# Values estimated by a neural network for possibly hypothetical materials (not calculations)

formula & space group & system & theory & remark & charge-state transition level (+1/0) referenced to the VBM [eV] \\
\hline
CaMgCdAs2 & P3m1 & interstitial As & ML-r2SCAN with HSE06 band edges & further charges may be stable & 0.51 \\
V$_3$Bi$_7$O$_{18}$ & P1 & F incorporated on the O sublattice (F$_{O}$) & ML-r2SCAN with HSE06 band edges & further charges may be stable & 2.67 \\
Zr$_2$CN$_4$ & P$\bar{1}$ & N vacancy defect (Vac$_{N}$) & ML-HSE06 & further charges may be stable & 2.80 \\
AlLa$_2$N$_3$ & C2/c & Ni incorporated on the Al sublattice (Ni$_{Al}$) & ML-HSE06 & further charges may be stable & 0.49 \\
Cd3MgS4 & P-43m & interstitial S & ML-r2SCAN+rVV10 with HSE06 band edges & further charges may be stable & 0.63 \\
AgIn2PSe2 & I-4m2 & Se on P's site & ML-r2SCAN+rVV10 with HSE06 band edges & further charges may be stable & 0.85 \\
SnSrS$_3$ & Pnma & interstitial H (H$_{i}$) & ML-HSE06 & further charges may be stable & 1.61 \\
MnMg$_3$Se$_4$ & Pmn2$_1$ & Se vacancy defect (Vac$_{Se}$) & ML-DD-RSH-CAM & further charges may be stable & 2.32 \\